Approximate values: calculated results with some random noise added.

The table lists the approximate r2SCAN energy relative to the main interface site (in place of As, in the first atomic layer of In0.5Ga0.5As) for S incorporated on As or P sites at the In₀.₅Ga₀.₅As/InP(001) heterojunction interface (1.43×10¹⁴ per cm²) as 0.04 eV.
In the approximate PBE0 description of an O vacancy paired with a C substitutional on O in corundum (Al₂O₃) (remark: the host may rearrange around C_O–v_O(+8); C_O–v_O(+8) may not be converged; C_O–v_O(+6) can rearrange into a lower defect; the host may rearrange around C_O–v_O(+6); C_O–v_O(+6) may not be converged), the transition level above valence band (+8/+6) is about 0.3 eV.
We consider V_Rh-mediated Mg_Rh diffusion in fcc Rh (Fm3̄m, cubic), for which the approximate r2SCAN activation energy of diffusion is 3.83 eV.
Entry for V_Mg-mediated Zn_Mg diffusion in rock-salt MgO (Fm3̄m, cubic, q = -2) (remark: 1 of the search's elastic bands or relaxations gave no result, which could hide a lower path): approximate r2SCAN migration barrier (in all three dimensions) = about 2.1 eV.
System: a Cd vacancy paired with a Br substitutional on Te in zinc-blende CdTe (F4̄3m, cubic); functional: approximate r2SCAN; metastable transition level above valence band (0/-1): 0.41 eV.
For the trigonal CaMg₂N₂(0001)/scheelite-type ZrGeO₄(112) interface, approximate r2SCAN+rVV10 with HSE06 band edges gives the valence offset (film less substrate) as 2.51 eV.
In the case of the As-on-N substitutional defect at the interface of Al₀.₂₅Ga₀.₇₅N on (0001)-oriented GaN (2.85×10¹⁴ per cm²), the shift of the band offsets (Al0.25Ga0.75N less GaN) from approximate HSE06 is about -0.19 eV.
The approximate HSE06 number for the binding energy (positive if they attract) (between neutral defects) of interstitial H next to interstitial H in zinc-blende InP (F-43m) is about 2.1 eV.
For the migration barrier (in all three dimensions) for interstitial Li (Liᵢ) diffusion in fluorite-type CaF₂ (Fm3̄m, cubic, q = +1), the approximate HSE06 value is about 1.44 eV.
At the approximate r2SCAN level, the lowest energy found relative to the nearest pair (charge 0, 5.55 Å apart) for a P substitutional on Si paired with a B substitutional on Si in zinc-blende Si₀.₅Ge₀.₅ (an ordered alloy) (remark: B_Si–P_Si(0) can rearrange into a lower defect) is about 0.06 eV.
What does approximate r2SCAN give for the lowest energy found relative to the nearest pair (charge +1, 3.61 Å apart) of an O vacancy paired with a Ga substitutional on Zr in m-ZrO₂? 0.98 eV.
For F as an interstitial at the interface of In0.5Ga0.5P on GaAs(001) (1.56×10¹⁴ per cm²), the segregation energy (from the interior of In0.5Ga0.5P) at the approximate r2SCAN level of theory is -0.25 eV.
We report the approximate HSE06 binding energy (positive if they attract) (between neutral defects) for a N substitutional on O paired with a Ga substitutional on Si in α-quartz SiO₂ as about 1.6 eV.
Result for Nb on Mo's site next to a vacancy of Mo in 2H-MoS2 (P63/mmc), approximate HSE06 level, transition level below conduction band (0/-1): 1.0 eV.
In this work, the energy relative to the main interface site (in place of As, in the interior of In0.25Ga0.75As) for the Se-on-As substitutional defect at the interface of In₀.₂₅Ga₀.₇₅As on (001)-oriented GaAs (1.56×10¹⁴ per cm²) at the approximate r2SCAN level is -0.09 eV.
When Fd-3m ZnGa2O4(100) on Fm-3m KH(100) is treated with approximate r2SCAN+rVV10 with HSE06 band edges, the conduction offset (film less substrate) is about -2.0 eV.
